Approximate values from a learned model for materials that may not exist.

## hexagonal magnesium (0001)/rock-salt holmium monosulfide (100)
ML-r²SCAN+rVV10 results
contact potential difference V_CPD: 1.47 eV

## P63/mmc Hf(0001) on Fd-3m NdPt2(111)
ML-r²SCAN+rVV10 results
contact potential difference V_CPD: 0.45 eV

## orthorhombic Nb₅B₆ (010)/tetragonal tin (101)
ML-r²SCAN+rVV10 results
contact potential difference V_CPD: -0.20 eV

## Pm-3m Fe4N(100) on P63/mmc Ta2GaC(0001)
ML-r²SCAN+rVV10 results
contact potential difference V_CPD: -0.72 eV